MgTi3N in Cmcm
functional: ML-DFT (r2SCAN)
plasma frequency ωp: 2.74 eV

stack of two TaNiTe₅ monolayers
functional: ML-r²SCAN+rVV10
remark: this method failed a lab check
work of separation W_sep: 0.347 J m⁻²

Te₀.₄₅Se₀.₃₃Si₀.₂₂ glass
functional: ML-r²SCAN+D3
remark: a learned potential made the glass
formation energy: -0.11 eV atom⁻¹

GdNaO₂ in R3̄m, (112̄3) facet
functional: ML-DFT (r2SCAN)
specific surface energy: 0.85 J m⁻²